Surrogate-model predictions

When the TiAl(101)/WSi2(001) interface is calculated with estimated r2SCAN+rVV10 (remark: this method has passed no lab check, and failed one on pairs that react), the work of separation W_sep is 3.61 J/m². We ran estimated r2SCAN+rVV10 on Pm-3m HoHg(110) on Fm-3m GeTe(110) (remark: this method failed a lab check: work of separation) and found that its work of separation W_sep is 1.61 J/m². When Te(10-10) on Ag2SiO3(011) is calculated with estimated r2SCAN+rVV10, the work of separation W_sep is 0.93 J/m². We ran estimated r2SCAN+rVV10 on TaTe2(20-1) on CrSb(0001) and found that its work of separation W_sep is 1.11 J/m². We ran estimated r2SCAN+rVV10 on Pm-3m FeCo(110) on Pa-3 MgTe2(110) (remark: this method failed a lab check: work of separation) and found that its work of separation W_sep is 1.79 J/m². When YB2(10-11) on CuAl2(101) is calculated with estimated r2SCAN+rVV10, the work of separation W_sep is 2.68 J/m². When TlAgTe(001) on PbCl2(001) is calculated with estimated r2SCAN+rVV10, the work of separation W_sep is 0.23 J/m². We ran estimated r2SCAN+rVV10 on Im-3m Nb(100) on R-3c InF3(11-20) (remark: this method failed a lab check: work of separation) and found that its work of separation W_sep is 2.83 J/m². When Fd-3m YNi2(111) on R-3m Y2C(0001) is calculated with estimated r2SCAN+rVV10, the work of separation W_sep is 2.27 J/m². When C2/m Ni3Sn4(001) on Fddd InOF(101) is calculated with estimated r2SCAN+rVV10 (remark: this method failed a lab check: work of separation), the work of separation W_sep is 1.02 J/m². We ran estimated r2SCAN+rVV10 on the RuAl(110)/BaO-terminated BaTiO3(001) interface (remark: this method failed a lab check: a work of adhesion's change between two substrates) and found that its work of separation W_sep is 0.75 J/m². When CoPt(001) on CdO(100) is calculated with estimated r2SCAN+rVV10 (remark: this method failed a lab check: work of separation), the work of separation W_sep is 1.74 J/m². When Pt3Si(110) on RbF(100) is calculated with estimated r2SCAN+rVV10 (remark: this method failed a lab check: work of separation), the work of separation W_sep is 0.47 J/m². We ran estimated r2SCAN+rVV10 on Fd-3m Si(110) on I41/a BaMoO4(001) and found that its work of separation W_sep is 1.04 J/m². When Pd(110) on In4Sn3O12(001) is calculated with estimated r2SCAN+rVV10 (remark: this method failed a lab check: work of separation), the work of separation W_sep is 1.94 J/m². We ran estimated r2SCAN+rVV10 on Pt(111) on Sn2S3(001) (remark: this method failed a lab check: work of separation) and found that its work of separation W_sep is 1.44 J/m².